Estimated by a model fitted to DFT

According to estimated HSE06, interstitial Cu next to interstitial Na in alpha-quartz SiO2 in P3221 (remark: shallow levels aren't counted) has a trap level E_t − E_v (0/−2) of 7.69 eV.
At the estimated HSE06 level, the hafnium–lanthanum complex (Hf_Si–La_Si) in beta-Si₃N₄ (remark: shallow levels aren't counted) shows a trap level E_t − E_v (−1/−2) of 5.02 eV.
At the surrogate HSE06 level, the strontium–copper complex (Sr_La–Cuᵢ) in hexagonal La₂O₃ shows a binding energy (Sr_La⁻¹ + Cuᵢ⁻¹ → (Sr_La-Cuᵢ)⁻², positive if bound) of 0.1 eV.
According to estimated HSE06, Ge on Mg's site next to interstitial H in MgO in Fm-3m (remark: shallow levels aren't counted) has a trap depth E_c − E_t (+3/+1) of 3.27 eV.
According to surrogate HSE06, Na on Hf's site next to P on Zr's site in HfZrO4 in Pc (an ordered alloy) (remark: shallow levels aren't counted) has a trap level E_t − E_v (+1/0) of 0.92 eV.
According to estimated HSE06, B on Ga's site next to Ti on Ga's site in wurtzite GaN in P63mc (remark: shallow levels aren't counted) has a trap level E_t − E_v (+1/0) of 2.8 eV.
According to ML-estimated HSE06, the silver–nitrogen complex (Ag_Al–Nᵢ) in alpha-Al₂O₃ in R3̄c, no. 167 (remark: shallow levels aren't counted) has a trap level E_t − E_v (0/−1) of 2.51 eV.
At the ML-HSE06 level, the sulfur–beryllium complex (S_O–Beᵢ) in hafnon (HfSiO₄) shows a binding energy (S_O⁺² + Beᵢ⁺² → (S_O-Beᵢ)⁺⁴, positive if bound) of -1.06 eV.
According to surrogate HSE06, F on O's site next to interstitial Fe in wurtzite BeO in P63mc has a binding energy (Fermi energy at the valence band edge, positive if bound) of -2.13 eV.
At the ML-estimated HSE06 level, the germanium–manganese complex (Ge_Ti–Mnᵢ) in anatase (TiO₂) (remark: shallow levels aren't counted) shows a trap depth E_c − E_t (+1/0) of 0.36 eV.
According to ML-predicted HSE06, the lanthanum–strontium complex (La_Ge–Sr_Ge) in rutile GeO₂ in P4₂/mnm, no. 136 (remark: shallow levels aren't counted) has a trap level E_t − E_v (+1/0) of 0.56 eV.
At the ML-predicted HSE06 level, the carbon–beryllium complex (C_As–Beᵢ) in zinc-blende GaAs in F4̄3m, no. 216 (remark: shallow levels aren't counted) shows a trap level E_t − E_v (+1/−1) of 1.31 eV.
According to surrogate HSE06, the iron–silicon complex (Feᵢ–Siᵢ) in diamond cubic Si in Fd3̄m, no. 227 (remark: shallow levels aren't counted) has a trap level E_t − E_v (0/−1) of 1.1 eV.
According to ML-estimated HSE06, the lutetium–tellurium complex (Lu_Hf–Te_O) in monoclinic HfO₂ has a binding energy (Lu_Hf⁻¹ + Te_O⁻² → (Lu_Hf-Te_O)⁻³, positive if bound) of 0.14 eV.
According to ML-estimated HSE06, the chlorine–iron complex (Cl_O–Feᵢ) in beta-Ga₂O₃ (remark: shallow levels aren't counted) has a trap level E_t − E_v (+3/+2) of 1.71 eV.
At the ML-predicted HSE06 level, B on C's site next to Ba on Si's site in 4H-SiC in P63mc shows a binding energy (neutral defects, positive if bound) of 1.88 eV.